# Approximate values from a learned model (not first-principles results)

We ran ML-r2SCAN meta-GGA on Sn3PuO8 (Immm) and found that its average lattice thermal conductivity κL at 300 K without isotope scattering (Boltzmann transport equation, r2SCAN) is 22 W/(m·K). When Al3In5O12 (Pm) (temperature: 300) is calculated with ML-r2SCAN meta-GGA, the average lattice thermal conductivity κL at 300 K without isotope scattering (Boltzmann transport equation, r2SCAN) is 8 W/(m·K). When Al4Bi3As (P-43m) (temperature: 300) is calculated with ML-r2SCAN+rVV10, the average lattice thermal conductivity κL at 300 K without isotope scattering (Boltzmann transport equation, r2SCAN) is 20 W/(m·K). We ran ML-r2SCAN+rVV10 on Cs3KCl4 (Cmmm) (absolute temperature 300 K) and found that its monoisotopic lattice thermal conductivity is 0.9 W/(m·K).